# Output of a DFT surrogate for real and hypothetical materials (not first-principles results)

Calculations on BaCu<sub>2</sub>O<sub>2</sub>(001) (I4<sub>1</sub>/amd) with a PtP<sub>2</sub>(100) (Pa-3) overlayer with ML-r²SCAN+rVV10 with HSE06 band edges yield a conduction offset (film less substrate) of -0.31 eV.